crystal	symmetry	case	functional	result
Zr2SiS	R-3m	(01-12) surface	ML-r2SCAN	workfunction 3.9 eV
monoclinic Ca2 Nd1 O6 Ru1	Pc, #7	-	ML-r2SCAN+rVV10	formation energy from the elements -2.8 eV atom⁻¹
monoclinic Ag2 Al1 S3 Sb1 Se1	P2<sub>1</sub>/c, #14	-	ML-r2SCAN+rVV10	hole eff. mass 1.2 mₑ
cubic Cs2 F6 Fe1 Rb1	Fm-3m, #225	-	ML-r2SCAN, quasi-harmonic to first order	mean linear thermal expansion coefficient at room temperature from r2SCAN 27 10⁻⁶/K